# Predictions of a model fitted to DFT for known or invented materials

* Ca6SiBi2 (0 1 0) [P21/c, #14], from the bulk band edges: ML-hybrid DFT (HSE06) ionization potential (IP) 2.68 eV
* C12I12CuN12 [C2/c, #15]: ML-r2SCAN+rVV10 bulk modulus B 12.0 GPa